Calculated results with some random noise added

- cubic Y2O3 (space group Ia-3), complex of one Ge atom in place of a host Y atom and a single Ca atom replacing Y at nearest-neighbour separation: approximate HSE06 energy gain upon Ca_Y(0) + Ge_Y(+1) → Ca_Y–Ge_Y(+1) 0.9 eV